Task: estimate the ML-r2SCAN result for TiMn7V21S43 (R3m).
Answer: vibrational free energy (200 K) 30.6 meV/atom

Q: What does ML-r2SCAN give for RaSc2Si3O10 (No. 11)?
A: The vibrational free energy (200 K) is 76.0 meV/atom.

Q: What does ML-r2SCAN+rVV10 give for Rb2Tl2PbF6 (No. 1)?
A: The vibrational free energy (200 K) is -11.5 meV/atom.

Task: estimate the ML-r2SCAN result for La9Si5Au2N12Cl3F12 (P-1).
Answer: vibrational free energy (200 K) 46.8 meV/atom

Task: estimate the ML-r2SCAN result for AuGeP (No. 160).
Answer: vibrational free energy (200 K) 7.2 meV/atom

Task: estimate the ML-r2SCAN+U result for SrMnV15Si2O24 (No. 115).
Answer: vibrational free energy (200 K) 63.7 meV/atom

Task: estimate the ML-r2SCAN result for La3ZnInS7 (P63).
Answer: vibrational free energy (200 K) 9.1 meV/atom

Task: estimate the ML-r2SCAN result for Mg2Ti2GaB5 (No. 164).
Answer: vibrational free energy (200 K) 73.4 meV/atom

Task: estimate the ML-r2SCAN result for Sb3O4Cl (P2/c).
Answer: vibrational free energy (200 K) 30.4 meV/atom

Task: estimate the ML-r2SCAN result for SrUO3 (P21/c).
Answer: vibrational free energy (200 K) 31.0 meV/atom

Q: What does ML-r2SCAN+rVV10 give for NiGe3 (P-1)?
A: The vibrational free energy (200 K) is 8.8 meV/atom.

Q: What does ML-r2SCAN give for Ca3HgB2F12 (No. 14)?
A: The vibrational free energy (200 K) is 49.7 meV/atom.

Q: What does ML-r2SCAN+rVV10 give for AgNb2F12 (No. 19)?
A: The vibrational free energy (200 K) is 34.6 meV/atom.

Task: estimate the ML-r2SCAN result for CaVON2 (Pnma).
Answer: vibrational free energy (200 K) 64.9 meV/atom

Q: What does ML-r2SCAN give for InTl3As4 (P-43m)?
A: The vibrational free energy (200 K) is -17.1 meV/atom.

Task: estimate the ML-r2SCAN+U result for Cu6TaO8 (F222).
Answer: vibrational free energy (200 K) 48.7 meV/atom